Output of a DFT surrogate for real and hypothetical materials (not calculations)

We ran ML-r2SCAN+U on monoclinic Bi2SrF8 (C2/c) and found that its energy of formation is -3.01 eV/atom.

When orthorhombic Bi2Mg3CaO9 (Ibca) is calculated with ML-DFT (r2SCAN), the energy of formation is -2.07 eV/atom.

We ran ML-DFT (r2SCAN) on YHSe (P-6m2) and found that its energy of formation is -1.66 eV/atom.

When monoclinic FeCr3SO10 (P2_1/c) is calculated with ML-r2SCAN+U, the energy of formation is -1.88 eV/atom.